Estimated by a model fitted to DFT

At the surrogate DFT (r2SCAN) level, N hopping between interstitial positions in monoclinic ZrO2 [P21/c, monoclinic] (singly positive) shows a migration barrier of 2.26 eV.